At the ML-r2SCAN level, Zr$_{3}$AuZn$_{2}$ in No. 123 shows a reflectance at 633 nm of 56.3 %.